Crystal & Symmetry & System & Method & Remark & Transition level above valence band (0/-1) [eV] \\
\hline
magnesium beryllium nickel sulfide MgBe$_3$NiS$_5$ & No. 83 & S-on-Mg antisite & ML-HSE06 & further charges may be stable & 1.7 \\